These calculated values have been blurred a little, so none is exact

compound; symmetry; system; functional; remark; result
cubic Y2O3; Ia-3; pair made of Zr replacing Y and Si replacing Y; approximate hybrid DFT (HSE06); -; transition level above valence band (+3/+2) 0.95 eV
beta-Ga2O3; C2/m; Ca on Ga's site next to Li on Ga's site; approximate hybrid DFT (HSE06); the host may rearrange around Ca_Ga–Li_Ga(+1); transition level above valence band (+1/0) 0.74 eV
α-quartz SiO2; P3221; N on O's site next to interstitial Li; approximate hybrid DFT (HSE06); "the host may rearrange around N_O–Li_i(-2); some electrons of N_O–Li_i(-2) may be the host's own"; transition level above valence band (0/-2) 7.36 eV
4H-SiC; P63mc; Al on Si's site next to O on C's site; approximate hybrid DFT (HSE06); -; transition level above valence band (+1/0) 2.97 eV
monoclinic ordered Hf0.5Zr0.5O2; Pc; pair made of La replacing Hf and F replacing O, ordered alloy structure; approximate hybrid DFT (HSE06); -; transition level above valence band (0/-1) 5.11 eV
B3 AlAs; -; pair made of H at an interstitial site and Be replacing Al; approximate hybrid DFT (HSE06); Be_Al–H_i(-2) is lower with its parts further apart; transition level above valence band (0/-2) 1.93 eV
monoclinic ZrO2; -; pair made of Ta replacing Zr and Hf replacing Zr; approximate hybrid DFT (HSE06); -; transition level above valence band (+1/0) 5.26 eV
wurtzite AlN; P6_3mc; pair made of C replacing N and B replacing Al; approximate hybrid DFT (HSE06); "B_Al–C_N(+5) has rearranged away from the named sites; B_Al–C_N(+5) may not be converged; B_Al–C_N(+3) has rearranged away from the named sites"; transition level above valence band (+5/+3) 0.43 eV
tetragonal SnO; -; pair made of In replacing Sn and In replacing Sn; approximate hybrid DFT (HSE06); -; transition level above valence band (-1/-2) 0.18 eV
α-Al2O3; -; pair made of Zr replacing Al and C replacing Al; approximate hybrid DFT (HSE06); C_Al–Zr_Al(0) has rearranged away from the named sites; transition level above valence band (+2/0) 4.03 eV
orthorhombic hafnium oxide HfO2; Pca2_1; pair made of Sr replacing Hf and F replacing O; approximate hybrid DFT (HSE06); "the host may rearrange around F_O–Sr_Hf(+2); the host may rearrange around F_O–Sr_Hf(+1)"; transition level above valence band (+2/+1) 0.61 eV
monoclinic indium gallium zinc oxide InGaZnO4; P2/m; pair made of F at an interstitial site and Li replacing Zn, ordered alloy structure; approximate hybrid DFT (HSE06); "Li_Zn–F_i(+2) can rearrange into a lower defect; Li_Zn–F_i can rearrange into a lower defect"; transition level above valence band (+2/+1) 0.27 eV